the a-SiO<sub>2</sub>/a-HfO<sub>2</sub> heterostructure with a ternary oxide interlayer of 75 cation% Tc and 25 cation% Te was studied in ML-r²SCAN (remark: a learned potential made the glass; this method failed a lab check; the HfO2 is largely crystalline), where its threshold voltage shift equals -0.34 V.
Within ML-r²SCAN, the a-SiO<sub>2</sub>/a-HfO<sub>2</sub> heterostructure with a ternary oxide interlayer of 75 cation% Th and 25 cation% V (remark: a learned potential made the glass; this method failed a lab check; the HfO2 is largely crystalline) is found to have a threshold voltage shift of -0.32 V.
the a-SiO<sub>2</sub>/a-HfO<sub>2</sub> heterostructure with a ternary oxide interlayer of 50 cation% W and 50 cation% Yb was studied in ML-r²SCAN (remark: a learned potential made the glass; this method failed a lab check; the HfO2 is largely crystalline), where its threshold voltage shift equals -0.10 V.
Within ML-r²SCAN, amorphous SiO2/HfO2 with an oxide layer of 75% Ac and 25% Eu (remark: a learned potential made the glass; this method failed a lab check; the HfO2 is largely crystalline) is found to have a threshold voltage shift of -0.59 V.
Within ML-r²SCAN, the a-SiO<sub>2</sub>/a-HfO<sub>2</sub> interface with Ce–Li oxide interlayer (cation ratio 50:50, total cation dose 10.9×10¹⁴ cm⁻²) (remark: a learned potential made the glass; this method failed a lab check; the HfO2 is largely crystalline) is found to have a threshold voltage shift of -0.73 V.
Within ML-r²SCAN, the a-SiO<sub>2</sub>/a-HfO<sub>2</sub> heterostructure with a ternary oxide interlayer of 50 cation% Dy and 50 cation% Yb (remark: a learned potential made the glass; this method failed a lab check; the HfO2 is largely crystalline) is found to have a threshold voltage shift of -0.34 V.
a-SiO<sub>2</sub>/SmO_x/a-HfO<sub>2</sub> was studied in ML-r²SCAN (remark: a learned potential made the glass; this method failed a lab check; the HfO2 is largely crystalline), where its threshold voltage shift equals -0.49 V.
Within ML-r²SCAN, the a-SiO<sub>2</sub>/a-HfO<sub>2</sub> heterostructure with a ternary oxide interlayer of 50 cation% Be and 50 cation% Ge (remark: a learned potential made the glass; this method failed a lab check; the HfO2 is largely crystalline) is found to have a threshold voltage shift of 0.09 V.
amorphous SiO2/HfO2 with an oxide layer of 50% Nb and 50% Y was studied in ML-r²SCAN (remark: a learned potential made the glass; this method failed a lab check; the HfO2 is largely crystalline), where its threshold voltage shift equals -0.20 V.
Within ML-r²SCAN, amorphous SiO2/HfO2 with an oxide layer of 50% Al and 50% Sn (remark: a learned potential made the glass; this method failed a lab check; the HfO2 is largely crystalline) is found to have a threshold voltage shift of 0.05 V.
the a-SiO<sub>2</sub>/a-HfO<sub>2</sub> heterostructure with a ternary oxide interlayer of 50 cation% Ge and 50 cation% Y was studied in ML-r²SCAN (remark: a learned potential made the glass; this method failed a lab check; the HfO2 is largely crystalline), where its threshold voltage shift equals -0.19 V.
Within ML-r²SCAN, the a-SiO<sub>2</sub>/a-HfO<sub>2</sub> heterostructure with a ternary oxide interlayer of 75 cation% Pb and 25 cation% U (remark: a learned potential made the glass; this method failed a lab check; the HfO2 is largely crystalline) is found to have a threshold voltage shift of -0.63 V.
amorphous SiO2/HfO2 with an oxide layer of 75% Mo and 25% In was studied in ML-r²SCAN (remark: a learned potential made the glass; this method failed a lab check; the HfO2 is largely crystalline), where its threshold voltage shift equals -0.23 V.
the a-SiO<sub>2</sub>/a-HfO<sub>2</sub> heterostructure with a ternary oxide interlayer of 75 cation% Ta and 25 cation% B was studied in ML-r²SCAN (remark: a learned potential made the glass; this method failed a lab check; the HfO2 is largely crystalline), where its threshold voltage shift equals -0.21 V.
Within ML-r²SCAN, the a-SiO<sub>2</sub>/a-HfO<sub>2</sub> heterostructure with a ternary oxide interlayer of 75 cation% Na and 25 cation% Mg (remark: a learned potential made the glass; this method failed a lab check; the HfO2 is largely crystalline) is found to have a threshold voltage shift of -1.32 V.
the a-SiO<sub>2</sub>/a-HfO<sub>2</sub> heterostructure with a ternary oxide interlayer of 50 cation% Al and 50 cation% La was studied in ML-r²SCAN (remark: a learned potential made the glass; this method failed a lab check; the HfO2 is largely crystalline), where its threshold voltage shift equals -0.35 V.